Estimated by a model fitted to DFT

[surrogate HSE06] monoclinic HfO2 (space group P21/c), Re on Hf's site next to interstitial O: pair binding energy (Re_Hf′ + Oᵢ′′ ⇌ (Re_Hf-Oᵢ)′′′, energy released on pairing) = -0.16 eV
[estimated HSE06] 4H-SiC, V_Si–P_Si pair: pair binding energy (P_Si• + V_Si′′′ ⇌ (P_Si-V_Si)′′, energy released on pairing) = 1.6 eV
[ML-estimated HSE06] GaN, Crᵢ–C_Ga pair: pair binding energy (C_Ga• + Crᵢ• ⇌ (C_Ga-Crᵢ)••, energy released on pairing) = 1.27 eV
[ML-predicted HSE06] Si2N2O (space group Cmc21), Mg on Si's site next to interstitial C: pair binding energy (Fermi level at the valence band maximum, energy released on pairing) = 1.77 eV
[ML-estimated HSE06] bixbyite In2O3 (space group Ia-3), As on O's site next to Hf on In's site: pair binding energy (As_O••• + Hf_In• ⇌ (As_O-Hf_In)••••, energy released on pairing) = -1.07 eV
[surrogate HSE06] argutite (GeO₂), Nᵢ–S_O pair: pair binding energy (Fermi level at the valence band maximum, energy released on pairing) = -0.79 eV
[surrogate HSE06] tetragonal TiSrO₃, N_O–Ga_Ti pair: pair binding energy (neutral pair from neutral constituents, energy released on pairing) = 1.42 eV
[ML-predicted HSE06] Ge, Re_Ge–Bi_Ge pair: pair binding energy (neutral pair from neutral constituents, energy released on pairing) = 0.61 eV
[ML-predicted HSE06] ZnO, Beᵢ–Nb_Zn pair: pair binding energy (Nb_Zn• + Beᵢ•• + e⁻ ⇌ (Nb_Zn-Beᵢ)••, energy released on pairing) = -0.55 eV
[surrogate HSE06] corundum (Al₂O₃), Mo_Al–Mn_Al pair: pair binding energy (Mn_Al′ + Mo_Al′ ⇌ (Mn_Al-Mo_Al)′′, energy released on pairing) = 0.11 eV
[ML-HSE06] zinc blende BAs, Nb_B–K_B pair: pair binding energy (Fermi level in the middle of the gap, energy released on pairing) = 1.17 eV
[ML-predicted HSE06] ZrHfO₄ (space group No. 7), Mg_Hf–Lu_Zr pair, ordered arrangement of the alloy atoms: pair binding energy (Fermi level at the conduction band minimum, energy released on pairing) = -0.25 eV
[estimated HSE06] HfSiO4 (space group I41/amd), Ba on Hf's site next to C on Si's site: pair binding energy (Ba_Hf′′ + C_Si′′ ⇌ (Ba_Hf-C_Si)′′′′, energy released on pairing) = -0.76 eV
[ML-HSE06] MgO, Zr_Mg–Na_Mg pair: pair binding energy (Na_Mg′ + Zr_Mg× ⇌ (Na_Mg-Zr_Mg)′, energy released on pairing) = 0.12 eV
[surrogate HSE06] monoclinic Ga₂O₃, Ga_O–C_O pair: pair binding energy (neutral pair from neutral constituents, energy released on pairing) = 2.01 eV
[surrogate HSE06] Si, Naᵢ–Se_Si pair: pair binding energy (Se_Si• + Naᵢ• ⇌ (Se_Si-Naᵢ)••, energy released on pairing) = -0.21 eV
[ML-predicted HSE06] Cu2O (space group Pn-3m), Be on Cu's site next to interstitial H: pair binding energy (Fermi level at the valence band maximum, energy released on pairing) = -1.08 eV
[ML-predicted HSE06] 2H-MoS2 (space group P63/mmc), Nb on Mo's site next to a vacancy of S: pair binding energy (neutral pair from neutral constituents, energy released on pairing) = 0.06 eV
[ML-estimated HSE06] rutile SnO₂ (space group No. 136), Liᵢ–C_O pair: pair binding energy (neutral pair from neutral constituents, energy released on pairing) = 1.28 eV
[surrogate HSE06] 2H-WS2 (space group P63/mmc), Re on W's site next to Si on S's site: pair binding energy (Re_W× + Si_S′ ⇌ (Re_W-Si_S)′, energy released on pairing) = 1.17 eV
[ML-estimated HSE06] wurtzite BeO (space group No. 186), Clᵢ–Cl_O pair: pair binding energy (Cl_O• + Clᵢ× ⇌ (Cl_O-Clᵢ)•, energy released on pairing) = 0.68 eV
[surrogate HSE06] zinc-blende GaP (space group F-43m), Ca on Ga's site next to Cd on Ga's site: pair binding energy (neutral pair from neutral constituents, energy released on pairing) = 0.11 eV
[ML-predicted HSE06] cubic Sc₂O₃ (space group No. 206), Hᵢ–Y_Sc pair: pair binding energy (neutral pair from neutral constituents, energy released on pairing) = 0.04 eV
[ML-predicted HSE06] α-quartz SiO₂ (space group No. 154), Fᵢ–V_O pair: pair binding energy (V_O× + Fᵢ′ ⇌ (V_O-Fᵢ)′, energy released on pairing) = 0.49 eV
[surrogate HSE06] monoclinic ZrO₂, Cuᵢ–Al_Zr pair: pair binding energy (neutral pair from neutral constituents, energy released on pairing) = 4.8 eV
[surrogate HSE06] GaAs, Cᵢ–Ca_Ga pair: pair binding energy (Fermi level at the conduction band minimum, energy released on pairing) = 0.14 eV
[surrogate HSE06] zinc blende SiGe, Se_Ge–P_Si pair, ordered arrangement of the alloy atoms: pair binding energy (neutral pair from neutral constituents, energy released on pairing) = 0.95 eV
[ML-predicted HSE06] zinc-blende ZnSe (space group F-43m), Si on Se's site next to interstitial Cu: pair binding energy (neutral pair from neutral constituents, energy released on pairing) = 2.29 eV
[estimated HSE06] AlN, Sr_Al–Hf_Al pair: pair binding energy (Hf_Al• + Sr_Al′ ⇌ (Hf_Al-Sr_Al)×, energy released on pairing) = 0.64 eV
[ML-estimated HSE06] α-CaF₂, Si_Ca–Na_Ca pair: pair binding energy (neutral pair from neutral constituents, energy released on pairing) = 5.22 eV
[ML-predicted HSE06] 2H-WSe₂, Al_W–Ag_W pair: pair binding energy (Fermi level in the middle of the gap, energy released on pairing) = 0.49 eV
[ML-estimated HSE06] hexagonal La₂O₃ (space group No. 164), Cᵢ–Si_La pair: pair binding energy (Si_La• + Cᵢ•• ⇌ (Si_La-Cᵢ)•••, energy released on pairing) = 1.75 eV